Output of a DFT surrogate for known or invented materials (not first-principles results)

We ran ML-r2SCAN on tetragonal Y3SiTe2 (space group I4/mmm) and found that its interband ε2 (2 eV) is 9.2.
We ran ML-r2SCAN on trigonal Al3Be5B4 (space group P321) and found that its sunlight absorbed by an opaque piece is 44.9 %.
When LaSnP4 (space group P21/m) is calculated with ML-r2SCAN, the vibrational free energy (600 K) is -130 meV/atom.
We ran ML-r2SCAN on Ni3PtGa3Al (space group P4mm) and found that its reflectance (633 nm) is 47.1 %.
When orthorhombic SnY2La2TeSe2 (space group Amm2) is calculated with ML-r2SCAN, the volume is 28.9 Å³ per atom.
We ran ML-r2SCAN on monoclinic MgLaB5O10 (space group P21/m) and found that its strongest infrared line's intensity is 2092 km/mol.
We ran ML-r2SCAN+rVV10 on F-43m BN(111)B deposited on P212121 BaGeO3(001), lattice match 2 and found that its interface dipole is 3.06 eV.
When orthorhombic PdCo5Sc6 (space group Cmmm) is calculated with ML-r2SCAN, the formation energy with spin-orbit coupling is -0.41 eV/atom.
When orthorhombic FeAlMg (space group Pnma) is calculated with ML-r2SCAN, the daylight through a 10 nm film is 21.1 %.
We ran ML-r2SCAN on orthorhombic GaPdHf2 (space group Amm2) and found that its interband ε2 (1.5 eV) is 22.7.
When tetragonal Al4MgFe15 (space group P4/mmm) is calculated with ML-r2SCAN, the volume is 12.3 Å³ per atom.
We ran ML-r2SCAN+U on Al4Cr2O9 (space group P-3c1) and found that its zero point energy is 88 meV/atom.
We ran ML-r2SCAN+rVV10 shifted to the HSE06 gap on hexagonal VMg3S4 (space group P-6m2) and found that its direct absorption at 589 nm is 0.0 per μm.
When R-3m NaN3(01-12) deposited on Fd-3m Si(111), lattice match 3 is calculated with ML-r2SCAN+rVV10, the shortest distance across is 1.90 Å.
We ran ML-r2SCAN+rVV10 on monoclinic NpMg2Cs3S6 (space group C2/m) and found that its hole density of states mass is 6.9 m_e.
When tetragonal CoCuBr4 (space group I-4) is calculated with ML-r2SCAN+U+rVV10, the electron mass (in the ab plane) is 5.9 m_e.